According to ML-HSE, Cl₉Mg₂Rb₃Sn (space group P-3m1) has an estimated minimum direct band gap with spin-orbit coupling of 4.36 eV.
According to ML-r²SCAN+rVV10, B₈Ba₄MnO₂₄Ti₃ (space group R-3c) has an electron density-of-states effective mass of 13.3 m_0.
At the ML-r²SCAN level, Bi₂PdS₄Y (space group P2/m) shows a Young's modulus (Y) of 45.2 GPa.
At the ML-r²SCAN level, RaMgAsH (space group P4/nmm) shows an energy separation between the two highest valence bands of 0.003 eV.
At the ML-r²SCAN level, SrAl4ZnGa6Pd4 (space group R3m) shows a VLT (10 nm film) of 25.1 %.
According to ML-HSE, the (010) surface of GaNbO4 (space group P2/c) (from the bulk band edges) has an electron affinity (EA) of 3.57 eV.
At the ML-HSE level, silicon at the cadmium position in As₂Cd₃O₈ (space group P2₁/c) (remark: further charges may be stable) shows a (0/-) level's depth below the conduction band minimum of 0.01 eV.
According to ML-r²SCAN+rVV10 with HSE06 band edges, the LaMg₂(110)/Pb₂ZrTiO₆(100) [perovskite (110)] contact (remark: this method failed a lab check) has a Schottky barrier Φp of 2.99 eV.
At the ML-r²SCAN + spin-orbit coupling level, AgRb₂Se₄Ta (space group Fddd) shows a k-linear conduction-band spin-splitting coefficient of 0.0000 eV Å.
According to ML-HSE, BP₅Si₃ (space group P1) has an estimated fundamental gap including spin–orbit effects of 1.16 eV.
According to ML-r²SCAN+rVV10 with HSE06 band edges, P63/mmc Ti3Al(10-10) on C2/m MgMoO4(110) (remark: this method failed a lab check) has a Schottky barrier Φp of 4.33 eV.
According to ML-r²SCAN, ScMg2 (space group Pnma) has a r.m.s. Fermi speed of 3.51 ×10⁵ m/s.